Surrogate-model predictions

[ML-r²SCAN+rVV10] Ta(110) on TiTc(100): work of separation W_sep = 5.39 J/m2
[ML-r²SCAN+rVV10] cubic TaN(100) on KBr(100) (remark: this method failed a lab check: work of separation): work of separation W_sep = 0.36 J/m2
[ML-r²SCAN+rVV10] FeAl3Si2(001) on NbRh3(100): work of separation W_sep = 5.21 J/m2
[ML-r²SCAN+rVV10] AlTi4N3(0001) on GaS(0001) (remark: this method failed a lab check: work of separation): work of separation W_sep = 1.89 J/m2
[ML-r²SCAN+rVV10] Ti(0001) deposited on α-MoB-type MoB(112) (remark: this method has passed no lab check, and failed one on pairs that react): work of separation W_sep = 5.15 J/m2
[ML-r²SCAN+rVV10] Ta2B(101) on Rh(110): work of separation W_sep = 5.81 J/m2
[ML-r²SCAN+rVV10] FeAs2(001) on InVO4(011): work of separation W_sep = 1.44 J/m2
[ML-r²SCAN+rVV10] Al(111) on MgAg(100): work of separation W_sep = 1.89 J/m2
[ML-r²SCAN+rVV10] Mn2Au(001) on ScSi(111): work of separation W_sep = 2.61 J/m2
[ML-r²SCAN+rVV10] Ni2In3(10-10) on NbC(100): work of separation W_sep = 2.12 J/m2
[ML-r²SCAN+rVV10] NbP(101) on Nb3Si2(111): work of separation W_sep = 4.04 J/m2
[ML-r²SCAN+rVV10] hexagonal YSi2(11-20) on Ti3B4(001): work of separation W_sep = 2.54 J/m2
[ML-r²SCAN+rVV10] Ni3Sn4(001) on LaOF(100) (remark: this method failed a lab check: work of separation): work of separation W_sep = 0.85 J/m2
[ML-r²SCAN+rVV10] Ti3SiC2(10-12) on ZnF2(100) (remark: this method failed a lab check: work of separation): work of separation W_sep = 2.13 J/m2
[ML-r²SCAN+rVV10] Ru(0001) on LaCuOS(101) (remark: this method failed a lab check: work of separation): work of separation W_sep = 1.96 J/m2
[ML-r²SCAN+rVV10] P21/c Ca3WO6(010) on F-43m CdTe(110): work of separation W_sep = 0.52 J/m2
[ML-r²SCAN+rVV10] TiO(001) on ZnO(11-20) (remark: this method failed a lab check: work of separation): work of separation W_sep = 2.37 J/m2
[ML-r²SCAN+rVV10] Pm-3n V3Si(111) on P63/mmc Ti3Al(0001): work of separation W_sep = 4 J/m2
[ML-r²SCAN+rVV10] HfB12(100) on Cu3TaS4(110) (remark: this method failed a lab check: work of separation): work of separation W_sep = 1.24 J/m2
[ML-r²SCAN+rVV10] P63/mmc Ti3Al(0001) on P213 PdGa(110): work of separation W_sep = 3.63 J/m2
[ML-r²SCAN+rVV10] WN(10-10) on ZrAl3(101): work of separation W_sep = 2.79 J/m2
[ML-r²SCAN+rVV10] I4/mmm Y2BiO2(101) on Fm-3m NdSe(100): work of separation W_sep = 1.06 J/m2
[ML-r²SCAN+rVV10] CaCO3(10-11) on MnPS3(001): work of separation W_sep = 0.24 J/m2
[ML-r²SCAN+rVV10] Pm-3m NbO(100) on Fd-3m YPt2(100): work of separation W_sep = 3.45 J/m2
[ML-r²SCAN+rVV10] Co2B(110) on Cu(100): work of separation W_sep = 3.61 J/m2
[ML-r²SCAN+rVV10] BaMg2Bi2(0001) on CaS(100): work of separation W_sep = 0.77 J/m2
[ML-r²SCAN+rVV10] TiSi(110) on TaAs(001): work of separation W_sep = 3.85 J/m2
[ML-r²SCAN+rVV10] Ta(110) deposited on rock salt-type BaO(001) (remark: this method failed a lab check: a work of adhesion's change between two substrates): work of separation W_sep = 1.5 J/m2
[ML-r²SCAN+rVV10] HfB2(11-20) on rhombohedral Ga2O3(01-12) (remark: this method failed a lab check: work of separation): work of separation W_sep = 2.74 J/m2
[ML-r²SCAN+rVV10] P4/mmm FePt(100) on P63/mmc Ti2AlC(0001): work of separation W_sep = 4.76 J/m2
[ML-r²SCAN+rVV10] cubic CuI(110) on InGaAs2(112) [zincblende (110)]: work of separation W_sep = 0.89 J/m2
[ML-r²SCAN+rVV10] Imma MgB7(010) on I4/mmm Ba2SnO4(001): work of separation W_sep = 1.48 J/m2